Estimates, from a fitted model

Columns: ML-estimated linear thermal expansion coefficient [10⁻⁶ K⁻¹]; ML-estimated shear modulus [GPa]
ZnCaO2 | 12.7, 61
Na1.2Fe0.8N0.65C0.27 | 24.4, 26
Rh0.1Ru0.9 | 7.0, 190
Cr3Ca0.02Pd0.98O0.89 | 11.6, 73
Ta3Cl8 | 19.6, 16
P-31m Ba0.013Zn2C0.27S0.637 | 15.9, 34
Ni0.26Zn0.74O | 12.1, 69
Li0.57Cu0.43 | 30.1, 16
C2/m V5GeSe5 | 13.3, 45
Cd2Cl11Rb7 | 32.7, 8
Al0.8Sn0.2 | 19.7, 26
Nd3InSe6 | 13.5, 29
S3OsBa (Pnma, No. 62) | 14.4, 26
Cr0.86V0.14 | 7.6, 110
LaCr0.99Mg0.01O3 | 9.0, 100
FeY3S6 (Cmc21, No. 36) | 10.4, 31
Na2Hf2Te4PdS2 | 18.4, 16
Sr3N2 | 15.6, 27
Al2GeO5 (P-1, No. 2) | 7.2, 110
TiNi2O4 | 9.7, 75
NdSbO4 | 7.7, 63
N0.7Zn0.3Ti | 9.4, 120
NaYbW2O8 | 9.8, 53
Ag2TaF7 | 20.2, 7.3
Ir3Ge2 | 9.1, 80
EuO4N | 16.8, 27
W2Tm5O12 | 8.4, 76
Nb2TeO6 (P42/mnm, No. 136) | 6.0, 53
PbSb | 19.3, 21
CV3 | 7.5, 110
Ba2TaN3 | 10.5, 33